Properties predicted by machine learning for real and hypothetical materials (not calculations).

| Crystal | Symmetry | System | Theory | Remark | Result |
|---|---|---|---|---|---|
| antifluorite diberyllium carbide | - | Al_Be center, growth conditions most conducive to defect formation | ML-r2SCAN with HSE06 band edges | further charges may be stable | defect formation energy with EF halfway between the VBM and CBM 1.7 eV |
| Ba10Ru2O13 | No. 71 | - | ML-DFT-r2SCAN | - | predicted VBM–CBM gap 0.0 eV |
| Y2Zr7Pb3 | No. 166 | - | ML-DFT-r2SCAN | - | heat of formation -0.2 eV atom⁻¹ |
| CaO(100) with a Bi2O3(010) overlayer | - | - | ML-r2SCAN+rVV10 | this method failed a lab check | ideal work of separation 0.5 J m⁻² |
| B9C3N8 | P-4m2 | (112) surface | ML-DFT-r2SCAN | - | γ_surf 2.9 J m⁻² |
| Na2Cu2ThTe4 | No. 12 | - | ML-DFT-r2SCAN | - | K0 27 GPa |
| Ba2AlAtO6 | No. 225 | - | ML-DFT-r2SCAN | without LO-TO splitting | top zone-centre optical mode 663 cm-1 |
| Y2TiN2(110) slab | No. 129 | - | ML-DFT-r2SCAN | - | work function 2.7 eV |
| Na(110)–Ta-ended Ta2AlC(0001) (211 MAX type) interface | - | - | ML-r2SCAN+rVV10 | this method failed a lab check | ideal work of separation 1.5 J m⁻² |
| Ca4La2As3O2 | No. 139 | - | ML-DFT-r2SCAN | - | elastic shear modulus 42 GPa |
| La3CoSiS7 | P63 | neutral La vacancy, La-rich | ML-DFT-r2SCAN | - | energy of formation 6.5 eV |
| Ti3Pt on BeTe(110) | - | - | ML-r2SCAN with HSE06 band edges | this method failed a lab check | electron Schottky barrier 1.5 eV |
| amorphous Zn34S34As32 | - | - | ML-r2SCAN+rVV10 | a learned potential made the glass | dens. 4.1 g/cm^3 |
| interface of GaAs0.125Sb0.875 with Al0.25Ga0.75As0.25Sb0.75 (substrate: GaAs(001)) | - | - | ML-HSE06 with spin–orbit coupling | this method failed a lab check | VBO (GaAs0.125Sb0.875 − Al0.25Ga0.75As0.25Sb0.75) 0.2 eV |
| Sr2La2Mg3Zr2O12 | No. 12 | - | ML-DFT-HSE06 | - | ε∞ 3.8 |
| Cu | Fm-3m | dilute Ti solute | ML-DFT-r2SCAN | - | impurity solution energy relative to its pure element 0.3 eV |
| Nd2OSe2 | No. 14 | at 300 kelvin | ML-DFT-r2SCAN | - | isotopically pure lattice thermal conductivity 2.7 W/mK |
| TmMoO4F | No. 12 | O_F center | ML-DFT-HSE06 | further charges may be stable; 4f levels left out | (0/+) thermodynamic transition level above the valence band edge 1.3 eV |
| Fm-3m PrH2(111) on Cmc21 Rb2Te3(010) | - | - | ML-r2SCAN+rVV10 with HSE06 band edges | this method failed a lab check; 4f levels left out | electron Schottky barrier 0.0 eV |
| W2NiPO6 | No. 225 | - | ML-r2SCAN+U | - | elastic shear modulus 100 GPa |
| Na4CdI6 | No. 167 | - | ML-r2SCAN and r2SCAN+rVV10 | - | static relative permittivity 9 |
| Ba8Sr7ZrO4(O2)14 | No. 1 | - | ML-DFT-HSE06 | - | predicted VBM–CBM gap 4.3 eV |
| amorphous Ge0.59Ti0.34La0.07O1.74N0.15 | - | - | an ML model of a learned potential | - | dens. 4.0 g/cm^3 |
| AlN(000-1)–AuAl2 interface | - | - | ML-DFT-r2SCAN | - | interface energy E_int 1.9 J m⁻² |
| FePd5Au6(011) slab | No. 71 | - | ML-DFT-r2SCAN | - | work function 5.0 eV |
| P6/mmm TaB2(10-11) on P-3m1 Er2O2Se(0001) | - | - | ML-r2SCAN+rVV10 with HSE06 band edges | this method failed a lab check; 4f levels left out | electron Schottky barrier 1.4 eV |
| Mn3W5C8 | No. 194 | - | ML-DFT-r2SCAN | - | K0 316 GPa |
| Hf2TaSi2(221) slab | No. 127 | - | ML-DFT-r2SCAN | - | γ_surf 2.5 J m⁻² |
| Ag5ReO6 | No. 12 | v_Ag center, growth conditions most conducive to defect formation | ML-r2SCAN with HSE06 band edges | further charges may be stable | defect formation energy with EF halfway between the VBM and CBM 0.7 eV |
| a-DyLaO3 in contact with ML WSe2 | - | - | ML-r2SCAN with hybrid band edges | a learned potential made the glass; this method failed a lab check; 4f levels left out | conduction-edge offset (barrier for electrons) 2.9 eV |
| silicon monoarsenide | No. 12 | Ir_As center, growth conditions most conducive to defect formation | ML-r2SCAN+rVV10 with HSE06 band edges | further charges may be stable | defect formation energy with EF halfway between the VBM and CBM 2.6 eV |
| Cr3P4Se6S9 | No. 12 | - | ML-DFT-HSE06 | - | static relative permittivity 8 |